Machine-learning estimates, not calculations

## film of hexagonal Pd2Ge(11-21) on orthorhombic OsSb2(010)
ML-predicted r2SCAN+rVV10 results
remark: this method failed a lab check: work of separation
work of separation W_sep: 1.97 J/m2

## Pm-3m ScPt(111) on Pnnm CrB4(001)
ML-predicted r2SCAN+rVV10 results
work of separation W_sep: 3.19 J/m2

## film of cubic ScSb(100) on trigonal Co2AlSi2(01-11)
ML-predicted r2SCAN+rVV10 results
work of separation W_sep: 1.64 J/m2

## film of cubic La(100) on cubic BaSnO3(100)
ML-predicted r2SCAN+rVV10 results
remark: this method failed a lab check: work of separation
work of separation W_sep: 3.35 J/m2

## film of hexagonal Tm(10-10) on cubic YIr2(100)
ML-predicted r2SCAN+rVV10 results
work of separation W_sep: 4.1 J/m2

## P63/mmc GaS(0001) on R-3c Al2O3(0001)
ML-predicted r2SCAN+rVV10 results
work of separation W_sep: 0.37 J/m2

## P63/mmc WSe2(0001) on Fm-3m MgSe(100)
ML-predicted r2SCAN+rVV10 results
work of separation W_sep: 0.32 J/m2

## film of cubic ZrW2(111) on trigonal Ta2N(11-2-1)
ML-predicted r2SCAN+rVV10 results
work of separation W_sep: 5.33 J/m2

## film of cubic CoAl(100) on cubic GaAs(100)
ML-predicted r2SCAN+rVV10 results
remark: this method failed a lab check: work of separation
work of separation W_sep: 3.79 J/m2

## film of orthorhombic NaMgF3(101) on orthorhombic Ba3GeO(010)
ML-predicted r2SCAN+rVV10 results
work of separation W_sep: 0.88 J/m2

## film of orthorhombic IrGe(101) on tetragonal NbGa3(101)
ML-predicted r2SCAN+rVV10 results
work of separation W_sep: 3.05 J/m2

## Mo2C(101) with an AgMg(110) overlayer
ML-predicted r2SCAN+rVV10 results
remark: this method has passed no lab check, and failed one on pairs that react
work of separation W_sep: 2.64 J/m2

## film of rhombohedral Ti8C5(01-12) on tetragonal BaZrN2(001)
ML-predicted r2SCAN+rVV10 results
remark: this method failed a lab check: work of separation
work of separation W_sep: 1.47 J/m2

## film of hexagonal CrSb(10-10) on tetragonal La2BiO2(103)
ML-predicted r2SCAN+rVV10 results
work of separation W_sep: 0.77 J/m2

## film of cubic TbMg(100) on cubic ScPt3(110)
ML-predicted r2SCAN+rVV10 results
work of separation W_sep: 4.47 J/m2

## film of tetragonal TaMoN(001) on orthorhombic TiB(210)
ML-predicted r2SCAN+rVV10 results
work of separation W_sep: 3.85 J/m2

## film of trigonal PtSe2(0001) on tetragonal Sr2TiO4(001)
ML-predicted r2SCAN+rVV10 results
remark: this method failed a lab check: work of separation
work of separation W_sep: 0.44 J/m2

## Pa-3 SrN2O6(110) on Immm Sr2PdO3(001)
ML-predicted r2SCAN+rVV10 results
work of separation W_sep: 0.46 J/m2

## film of hexagonal MoP(10-10) on cubic LuN(100)
ML-predicted r2SCAN+rVV10 results
remark: this method failed a lab check: work of separation
work of separation W_sep: 1.72 J/m2

## film of tetragonal CuGaS2(101) on cubic HgF2(110)
ML-predicted r2SCAN+rVV10 results
work of separation W_sep: 1.19 J/m2

## Pmmn Cu3Sn(001) on P42/mnm MoO2(100)
ML-predicted r2SCAN+rVV10 results
work of separation W_sep: 0.65 J/m2

## film of trigonal CaI2(0001) on trigonal Pd3P2S8(0001)
ML-predicted r2SCAN+rVV10 results
work of separation W_sep: 0.11 J/m2

## film of cubic VN(100) on cubic Nb3Pt(110)
ML-predicted r2SCAN+rVV10 results
work of separation W_sep: 3.81 J/m2

## film of SnSe(100) (Pnma) on HfO2(210) (Pca21)
ML-predicted r2SCAN+rVV10 results
work of separation W_sep: 0.67 J/m2

## film of cubic VTc(110) on cubic ZnTe(111)B
ML-predicted r2SCAN+rVV10 results
remark: this method failed a lab check: work of separation
work of separation W_sep: 1.95 J/m2

## I41md TaAs(001) on I41/amd TbAsO4(110)
ML-predicted r2SCAN+rVV10 results
remark: this method failed a lab check: work of separation
work of separation W_sep: 1.95 J/m2

## film of monoclinic TaSb2(20-1) on cubic LaMg3(100)
ML-predicted r2SCAN+rVV10 results
work of separation W_sep: 2.12 J/m2

## film of tetragonal TaTe4(110) on W(110) (Im-3m)
ML-predicted r2SCAN+rVV10 results
work of separation W_sep: 2.02 J/m2

## film of tetragonal Sn(101) on orthorhombic Cu2SnTe3(010)
ML-predicted r2SCAN+rVV10 results
work of separation W_sep: 0.56 J/m2

## film of hexagonal NbN(10-10) on orthorhombic Sr2In2O5(100)
ML-predicted r2SCAN+rVV10 results
remark: this method failed a lab check: work of separation
work of separation W_sep: 1.68 J/m2

## P63/mmc Co(10-11) on Fm-3m LiI(100)
ML-predicted r2SCAN+rVV10 results
remark: this method failed a lab check: work of separation
work of separation W_sep: 0.64 J/m2

## film of orthorhombic CsS(011) on hexagonal GaN(11-20)
ML-predicted r2SCAN+rVV10 results
work of separation W_sep: 0.51 J/m2